KLi2TiAgSnO6 (C2/m)
functional: ML-DFT (r2SCAN)
specific heat at constant volume at 298 K: 0.565 J/(g K)

tetragonal Ba5La2TeAu2O14 (I4/mmm)
functional: ML-DFT (r2SCAN)
specific heat at constant volume at 298 K: 0.294 J/(g K)